Machine-learning estimates, not calculations

{"compound": "Al2O3", "system": "Sb interstitial carrying total charge +1, θ-phase", "method": "estimated r2SCAN", "migration barrier [eV]": 0.48}
{"compound": "SiC", "space_group": "F-43m", "system": "Mg_Si–V_Si complex in charge state -4, 3C", "method": "surrogate HSE06", "hopping barrier for long-range diffusion [eV]": 3.98}